Surrogate-model predictions

Q: What does surrogate HSE06 give for a complex of one Y atom in place of a host Ga atom and Fe occupying one Zn site at nearest-neighbour separation in InGaZnO4 (P2/m) (an ordered alloy) (remark: shallow levels aren't counted)?
A: The CBM-referenced depth of ε(+2/+1) is 2.88 eV.

Task: estimate the surrogate r2SCAN result for S in interstitial configuration [0] in garnet Y3Al5O12.
Answer: hopping barrier for long-range diffusion 0.85 eV

Q: What does ML-estimated r2SCAN give for nickel migration by the interstitial mechanism in Ge (Fd-3m) (diamond-cubic, charge +1)?
A: The migration enthalpy is 0.13 eV.

Task: estimate the estimated HSE06 result for Sn on W's site next to Sr on W's site in bulk 2H-WS2.
Answer: fixed-charge binding energy (q = -1) 0.77 eV